# Neural-network predictions for possibly hypothetical materials (not simulated directly)

## CoAl(110) bonded to aluminium diboride-structured ScB2(10−11)
ML-r2SCAN+rVV10 results
remark: this method failed a lab check
separation work: 3.31 J/m2

## Pd(111) on GeO2(101) (rutile structure)
ML-r2SCAN+rVV10 results
remark: this method failed a lab check
separation work: 1.47 J/m2

## Na(110) bonded to rutile-structured IrO2(100)
ML-r2SCAN+rVV10 results
remark: this method failed a lab check
separation work: 2.58 J/m2

## La(111) on Bi2O3(010) (bismite structure)
ML-r2SCAN+rVV10 results
remark: this method failed a lab check
separation work: 3.06 J/m2

## Ga(010) bonded to antifluorite-structured Li2O(111)
ML-r2SCAN+rVV10 results
remark: this method failed a lab check
separation work: 0.38 J/m2

## CuPd(110) bonded to rhombohedral oxyfluoride-structured YOF(0001)
ML-r2SCAN+rVV10 results
remark: this method failed a lab check
separation work: 0.56 J/m2

## Ag(111) bonded to lithium niobate-structured LiTaO3(10−10)
ML-r2SCAN+rVV10 results
remark: this method failed a lab check
separation work: 0.62 J/m2

## CuZn(110) bonded to spinel-structured MgAl2O4(001)
ML-r2SCAN+rVV10 results
remark: this method failed a lab check
separation work: 0.58 J/m2

## Cd(0001) bonded to thortveitite-structured Sc2Si2O7(111)
ML-r2SCAN+rVV10 results
remark: this method failed a lab check
separation work: 0.45 J/m2

## Re(0001) on YOF(0001) (rhombohedral oxyfluoride structure)
ML-r2SCAN+rVV10 results
remark: this method failed a lab check
separation work: 0.56 J/m2

## Al(001) on MoB(112) (α-MoB structure)
ML-r2SCAN+rVV10 results
remark: this method failed a lab check
separation work: 3.15 J/m2

## Ti(0001) on WO2(100) (tugarinovite structure)
ML-r2SCAN+rVV10 results
remark: this method failed a lab check
separation work: 3.85 J/m2

## Na(110) on NaTaO3(010) (orthorhombic perovskite structure)
ML-r2SCAN+rVV10 results
remark: this method failed a lab check
separation work: 0.58 J/m2

## Pb(111) bonded to orthorhombic perovskite-structured YAlO3(001)
ML-r2SCAN+rVV10 results
remark: this method failed a lab check
separation work: 0.57 J/m2

## V(110) on OsO2(101) (rutile structure)
ML-r2SCAN+rVV10 results
remark: this method failed a lab check
separation work: 5.37 J/m2

## La(001) bonded to scheelite-structured LiYF4(112)
ML-r2SCAN+rVV10 results
remark: this method failed a lab check
separation work: 0.69 J/m2

## Co(0001) bonded to anti-rutile-structured Ti2N(110)
ML-r2SCAN+rVV10 results
remark: this method failed a lab check
separation work: 3.60 J/m2

## Ni(001) on Ta2B(101) (CuAl2 structure)
ML-r2SCAN+rVV10 results
remark: this method failed a lab check
separation work: 5.07 J/m2

## Ta(110) bonded to In2O3(01−12) (corundum type)
ML-r2SCAN+rVV10 results
remark: this method failed a lab check
separation work: 3.61 J/m2

## Re(0001) bonded to Al-terminated 211 MAX-structured Ta2AlC(0001)
ML-r2SCAN+rVV10 results
remark: this method failed a lab check
separation work: 4.56 J/m2

## Pt3Sn(111) on La-ended La2SiO5(010) (X1 oxyorthosilicate structure)
ML-r2SCAN+rVV10 results
remark: this method failed a lab check
separation work: 0.98 J/m2

## Au(001) on Ta2C(01−11) (anti-CdI2 structure)
ML-r2SCAN+rVV10 results
remark: this method failed a lab check
separation work: 3.22 J/m2

## V(110) bonded to SnO2-terminated cubic perovskite-structured BaSnO3(001)
ML-r2SCAN+rVV10 results
remark: this method failed a lab check
separation work: 3.57 J/m2

## CuAu(101) bonded to rock salt-structured CaO(110)
ML-r2SCAN+rVV10 results
remark: this method failed a lab check
separation work: 1.38 J/m2

## Ca(001) bonded to Si-terminated caesium chloride-structured RuSi(111)
ML-r2SCAN+rVV10 results
remark: this method failed a lab check
separation work: 2.29 J/m2

## Co(0001) bonded to wurtzite-structured GaN(11−20)
ML-r2SCAN+rVV10 results
remark: this method failed a lab check
separation work: 2.18 J/m2

## Bi(0001) bonded to rhombohedral perovskite-structured LaAlO3(11−20)
ML-r2SCAN+rVV10 results
remark: this method failed a lab check
separation work: 0.39 J/m2

## Sb(0001) bonded to tugarinovite-structured WO2(100)
ML-r2SCAN+rVV10 results
remark: this method failed a lab check
separation work: 0.63 J/m2

## Ba(110) on VB(111) (CrB structure)
ML-r2SCAN+rVV10 results
remark: this method failed a lab check
separation work: 2.03 J/m2

## Ir(001) bonded to lithium niobate-structured LiTaO3(10−10)
ML-r2SCAN+rVV10 results
remark: this method failed a lab check
separation work: 1.53 J/m2

## Rh(111) on V-ended V3Si(111) (A15 structure)
ML-r2SCAN+rVV10 results
remark: this method failed a lab check
separation work: 5.22 J/m2

## Pb(001) bonded to Ca-terminated orthorhombic perovskite-structured CaSnO3(010)
ML-r2SCAN+rVV10 results
remark: this method failed a lab check
separation work: 0.49 J/m2